# Values estimated by a neural network for real and hypothetical materials (not simulated directly)

[ML-r2SCAN and r2SCAN+rVV10] BaSe2 (space group I4/mcm): high-frequency relative permittivity = 5.85
[ML-r2SCAN] GeSiS3 (space group P21/c): high-frequency dielectric constant ε∞ (r2SCAN) = 5.76
[ML-r2SCAN] Ga2TiO5 (space group Pnma): high-frequency dielectric constant ε∞ (r2SCAN) = 4.55
[ML-r2SCAN] CdHgS2 (space group Pna21): high-frequency relative permittivity = 7.07
[ML-r2SCAN and HSE06] BaBiF6 (space group P-1): high-frequency relative permittivity = 2.66
[ML-r2SCAN] KGaGeS5 (space group P21): high-frequency relative permittivity = 4.42
[ML-HSE06] Sn2SeTe (space group P21/m): high-frequency relative permittivity = 19.4
[ML-r2SCAN] GeP4S4 (space group I-4): high-frequency dielectric constant ε∞ (r2SCAN) = 6.61
[ML-r2SCAN and r2SCAN+rVV10] Ba2PbS4 (space group Pnma): high-frequency relative permittivity = 5.29
[ML-HSE06, on the structure from r2SCAN] Na2BeF4 (space group Cmcm): HSE06 electronic dielectric constant = 1.86
[ML-HSE06] ZnMg14AlO16 (space group Pmmm): high-frequency relative permittivity = 3.23
[ML-HSE06] CrFe3O2F6 (space group P3m1): high-frequency relative permittivity = 3.21
[ML-HSE06] RbCuS4 (space group P212121): high-frequency relative permittivity = 4.55
[ML-r2SCAN+U and HSE06] LaFe3(BO3)4 (space group R32): high-frequency relative permittivity = 3.90
[ML-r2SCAN] NaBiS2 (space group C2/c): high-frequency dielectric constant ε∞ (r2SCAN) = 8.6
[ML-HSE06, on the structure from r2SCAN+U] Na6MnCrF14 (space group Cmmm): high-frequency relative permittivity = 1.99
[ML-r2SCAN] YInAlRhO6 (space group P-1): high-frequency dielectric constant ε∞ (r2SCAN) = 5.11
[ML-r2SCAN] Ca5SnSe6 (space group C2/m): high-frequency dielectric constant ε∞ (r2SCAN) = 6.02
[ML-r2SCAN] LiTiMoS4 (space group Imma): high-frequency relative permittivity = 11.3
[ML-HSE06] Ti3TeO8 (space group P2/c): high-frequency relative permittivity = 5.45
[ML-r2SCAN] TlCuAl2Te4 (space group I-42m): high-frequency dielectric constant ε∞ (r2SCAN) = 9.4
[ML-HSE06, on the structure from r2SCAN+U] ZnFe2P2H2O10 (space group P3m1): HSE06 electronic dielectric constant = 3.33
[ML-r2SCAN+U and HSE06] Sr6V5O15 (space group P21): high-frequency relative permittivity = 4.98
[ML-HSE06] Sc6AlCdIn3S13 (space group Cc): high-frequency relative permittivity = 7.16